Surrogate-model predictions

formula & method & work of separation [J/m²] \\
\hline
HoTl(100) [Pm-3m]/HfH2(101) [I4/mmm] stack & ML-estimated r²SCAN+rVV10 & 2.14 \\
C2/m TiO(20-1) on P63/mmc Tm(0001) & ML-estimated r²SCAN+rVV10 & 2.75 \\